Machine-learning estimates, not calculations

With ML-r2SCAN+rVV10, we obtain for the PbS(110)/Th3P4(110) interface a work of separation of 1.28 J/m². With ML-r2SCAN+rVV10, we obtain for the GaP(110)/Y2O3(110) interface a work of separation of 1.52 J/m². Calculations on P4/mcc TaTe4(100) on Fm-3m PtSn2(110) with ML-r2SCAN+rVV10 yield a work of separation of 0.57 J/m². Calculations on Fd-3m ScNi2(100) on P213 RhSi(111) with ML-r2SCAN+rVV10 yield a work of separation of 4.22 J/m². With ML-r2SCAN+rVV10, we obtain for the Nb3S4(10-10)/NbGe2(10-10) interface a work of separation of 2.3 J/m². Calculations on P63/mmc PdTe(0001) on Pm-3m HoHg(100) with ML-r2SCAN+rVV10 yield a work of separation of 3.15 J/m². With ML-r2SCAN+rVV10, we obtain for Pm-3n Nb3Pt(110) on Fm-3m GeTe(110) (remark: this method failed a lab check: work of separation) a work of separation of 3.01 J/m². Calculations on the LaBi(100)/Po(100) interface with ML-r2SCAN+rVV10 yield a work of separation of 0.83 J/m².